Neural-network predictions for known or invented materials (not first-principles results):

Crystal, Space group, Case, Method, Remark, Result
HgAl4As4Se, R3m, As vacancy, ML-HSE06 hybrid DFT, further charges may be stable, transition level above valence band (+1/0) 0.97 eV
a-Si36.3Ba3.6O28.3N31.9, -, -, ML-r2SCAN+rVV10, a learned potential made the glass, density 3.06 g/cm³
TlK(SO4)2, "C2/m, No. 12", -, ML-HSE06 hybrid DFT, -, static dielectric constant 8.0
"PbZrO3/PbSnO3 heterostructure, (001) orientation, at the in-plane lattice constant of SrHf0.25Ti0.75O3", -, -, an ML model of a dielectric-dependent hybrid with spin–orbit coupling, this method failed a lab check, electron barrier from the first layer into the second -0.47 eV